crystal; space group; functional; electron effective mass m* [m₀]
Li2PbMoCl8; P-1, no. 2; ML-r2SCAN+U+rVV10; 5
C16H12ClFO2S; P-1, no. 2; ML-r2SCAN+rVV10; 7
CaMgH8PdO8; P-1, no. 2; ML-DFT (r2SCAN); 3
ScCrF6; Fm-3m, no. 225; ML-r2SCAN+U; 1.7
In4Ge6Te5S30; C2, no. 5; ML-DFT (r2SCAN); 1.6
CuNaAuF6; C2/c, no. 15; ML-DFT (r2SCAN); 13
KNb3O6(MoO3)2; Pbcm, no. 57; ML-DFT (r2SCAN); 1.8
C11H15N5O3; Pbcm, no. 57; ML-r2SCAN+rVV10; 6
holmium oxytelluride; I4/mmm, no. 139; ML-DFT (r2SCAN); 1.9
Sr3GaP3; Cmce; ML-r2SCAN+rVV10; 0.5
NiH25C12N13; P2_1, no. 4; ML-r2SCAN+rVV10; 16
Pb2MnO4; P-42_1c, no. 114; ML-r2SCAN+U; 1.2
CaYF5; P2_1/c, no. 14; ML-DFT (r2SCAN); 1.2
Sc3Ag2Bi3Br4O8; Amm2, no. 38; ML-DFT (r2SCAN); 0.5
Li4YInF10; Amm2, no. 38; ML-DFT (r2SCAN); 0.8
LiMgAuSe2; P21; ML-DFT (r2SCAN); 0.5
Fr2Ag2HfSe4; C222, no. 21; ML-r2SCAN+rVV10; 0.3
Sr2Bi2MgHf3O12; P2_1/c, no. 14; ML-DFT (r2SCAN); 0.8
SmErHfTc3O11; P-1, no. 2; ML-DFT (r2SCAN); 3
KNa2Ga3S6; C2/m, no. 12; ML-r2SCAN+rVV10; 0.5
NaRa2IO6; R-3, no. 148; ML-DFT (r2SCAN); 0.5
K2Ni5TeSe4O21; P3m1; ML-r2SCAN+U+rVV10; 0.6
Be2Bi2S6; P-1, no. 2; ML-r2SCAN+rVV10; 0.5
LiBa2Mn2N3; C2/c; ML-DFT (r2SCAN); 1.3
Mg7FeNi6Cl3F26; Pna2_1, no. 33; ML-r2SCAN+U; 45
Mn7Pt2I14; P-3, no. 147; ML-r2SCAN+U+rVV10; 2.0
Ba2SrWO6; Fm-3m, no. 225; ML-DFT (r2SCAN); 0.8
Rb2NbI5Cl; I4mm, no. 107; ML-r2SCAN+rVV10; 1.4
(C10H10O2I)(PF6); C2/m, no. 12; ML-r2SCAN+rVV10; 5
MnSc7Cl12; Pca2_1, no. 29; ML-DFT (r2SCAN); 11
C4H10N2S; P2_1/c, no. 14; ML-r2SCAN+rVV10; 3
Mg12As3N5; Ia-3d; ML-r2SCAN+rVV10; 0.24